These calculated values have been blurred a little, so none is exact

- zinc-blende ZnS in #216, defect pair of Zn-site Na and Zn-site Na (Na_{Zn}–Na_{Zn}): approximate HSE06 binding energy of the complex (neutral pair from neutral constituents, positive = bound) 1.8 eV
- wurtzite BeO in P63mc, vacancy of O next to a vacancy of O: approximate HSE06 charge-state transition level (-/2-) referenced to the VBM 8.14 eV